Estimates, from a fitted model

# ML-estimated band gap [electron-volts]; ML-estimated static dielectric constant
Zn0.08Mg0.92O (#225), 7.07 10.6
Ba4Co6O13, 0.97 16.2
Br6K2Sb2, 2.20 15.2
Ba2YInO0.04S4.96, 2.98 14.5
Sn0.99Ga0.01O2, 3.85 12.4
Zn0.69Mg0.31Ga2O4, 4.63 9.7
Ga2GePb0.94Ba0.06S6, 2.54 17.0
Cd4SiS6Fe0.0003Ni0.0047 (#9), 2.76 9.9
PbS11Ta4, 1.00 37.7
Sr0.1Ca0.9O, 6.54 12.8
AsKMnS4, 2.00 9.3
CdGeS3, 2.80 10.6
CdGa0.25In0.75SbSe, 0.75 13.3
BaRbBiS3, 1.76 19.6
K4S5Sm2, 2.92 10.2
Al0.64In0.13Ga0.2208Co0.0092N, 3.83 10.1
B11Li6Na5O22, 6.22 7.3
Ba3CoN3, 0.42 21.3
Cs0.85K0.15GdZnSe3, 2.89 11.6
Ca2Cl2GeO3, 5.47 7.9
Ba3BrInSe4, 2.84 12.7
GaKMo2O8, 4.03 7.1
Os0.4Ru0.6AsS, 1.14 22.6
Li3IO, 4.96 11.3